# Surrogate-model predictions for materials that may not exist (not calculations)

| Formula | Functional | n-type Schottky barrier height [eV] |
|---|---|---|
| lithium fluoride (110) covered by lead(111) | ML-r2SCAN+rVV10 with HSE06 band edges | 5.95 |
| tin dioxide (101) covered by chromium(110) | ML-r2SCAN+rVV10 with HSE06 band edges | -0.37 |
| V(110) on CuAlO2(01−12) (delafossite structure) | ML-r2SCAN+rVV10 with HSE06 band edges | 1.74 |
| magnesium fluoride (110) covered by AgMg(110) | ML-r2SCAN+rVV10 with HSE06 band edges | 2.11 |
| cuprous oxide (111) covered by nickel(111) | ML-r2SCAN+rVV10 with HSE06 band edges | 0.98 |
| Sr-ended strontium hafnate (101) covered by gold(111) | ML-r2SCAN+rVV10 with HSE06 band edges | 3.59 |
| sodium chloride (110) covered by osmium(0001) | ML-r2SCAN+rVV10 with HSE06 band edges | 2.84 |
| corundum-structured gallium oxide (01−12) covered by cobalt aluminide (110) | ML-r2SCAN+rVV10 with HSE06 band edges | 0.96 |